Read every value below as a machine-learned estimate of what the stated method would give, not as a calculation or measurement. Some random noise has been added.

With exchange and correlation described by surrogate r2SCAN, the interface segregation energy (referenced to the dopant inside the semiconductor, negative if the best interface site attracts it) for an interstitial Pt atom at the interface of TaGe2 on Ge(110) (remark: an idealized interface) is about -2.2 eV.
The entry for Zn at an interstitial site placed at the Sr5Ge3-on-SiGe(001) interface (remark: an idealized interface) records the surrogate r2SCAN interfacial dopant segregation energy as -2.3 eV.
Based on surrogate r2SCAN, the segregation energy per atom (most stable interface position minus a position inside the semiconductor) for the Nb interstitial sitting between the Pb film and the SiGe(001) surface (remark: an idealized interface) is estimated at -0.8 eV.
For a single C interstitial at the interface of Si(001) with an overlayer of Nb3Ge (remark: an idealized interface), the segregation energy at the surrogate r2SCAN level of theory is -2.6 eV.
For the interfacial segregation energy for As at a site normally held by Si at the interface of Si(111) with an overlayer of YB2 (relaxed from COD 1510853) (remark: an idealized interface), the surrogate r2SCAN value is about -1.17 eV.
For an extra Au atom between lattice sites located at the Si(110)/HfGe2 boundary (remark: an idealized interface), surrogate r2SCAN gives the segregation energy (minimum dopant energy over interface sites minus its energy within the semiconductor) as about -2.8 eV.
For the best-site segregation energy for an interstitial O atom placed at the amorphous In0.9P0.1O1.6-on-Si(001) interface (remark: an idealized interface; a learned potential made the glass), the surrogate r2SCAN value is -1.2 eV.
Turning to Ta on SiGe(110) with an interstitial Cr atom at the interface (remark: an idealized interface), the surrogate r2SCAN best-site segregation energy amounts to about -3.0 eV.
The predicted dopant segregation energy for interstitial Pd located at the Si(110)/La boundary (remark: an idealized interface), using surrogate r2SCAN, is -2.24 eV.
With exchange and correlation described by surrogate r2SCAN, the dopant segregation energy (best interface site relative to the semiconductor interior, negative if the interface is preferred) for an extra vanadium atom between lattice sites at the boundary between Si(001) and a film of amorphous Sc0.9Hf0.1O1.55 (remark: an idealized interface; a learned potential made the glass) is -0.4 eV.
The interface segregation energy (lowest-energy interface site minus semiconductor bulk site) obtained with surrogate r2SCAN for an extra Hf atom between lattice sites sitting between the RhSn film and the Si(111) surface (remark: an idealized interface) is -2.9 eV.
The table lists the surrogate r2SCAN best-site segregation energy (interface minus semiconductor interior) for an extra Cr atom between lattice sites at the plane of contact between YRh (relaxed from COD 2310893) and Si(001) (remark: an idealized interface) as -1.4 eV.
For the interface segregation energy (lowest-energy interface site minus semiconductor bulk site) for a single Te atom replacing Si at the junction of Y2Au and Si(001) (remark: an idealized interface), the surrogate r2SCAN value is about -3.71 eV.
